Compound; Space group; Method; 700–1350 nm absorption cross section per volume of a sphere in water in the small-particle limit [μm²/μm³]
Mg2NiPIr2; P2_1/m; ML-r2SCAN; 5.10
Sc4Si5Ni2Ru5Rh4; P-4m2; ML-r2SCAN; 4.62
BaIn4Sn2; Cmmm; ML-r2SCAN; 2.99
K4Pd2Ag5; P2/m; ML-r2SCAN; 9.3